Surrogate-model predictions

{"compound": "TiB(001) deposited on LaMg(110)", "method": "estimated r2SCAN+rVV10", "work of separation [J/m²]": 2.7}
{"compound": "Ti3Ge(110) deposited on Lu2WO6(101)", "method": "estimated r2SCAN+rVV10", "remark": "this method failed a lab check: work of separation", "work of separation [J/m²]": 2.6}